Estimates for ideal, clean interfaces

{"formula": "Amm2 BaTiO3(100) on Cmce Ba2PdF6(100)", "xc": "surrogate r2SCAN+rVV10", "work of separation [J/m²]": 1.54}
{"formula": "tetragonal ZrAl3(001)/tetragonal AlInAs2(100) [zincblende (110)] interface", "xc": "surrogate r2SCAN+rVV10", "remark": "this method failed a lab check: work of separation", "work of separation [J/m²]": 1.43}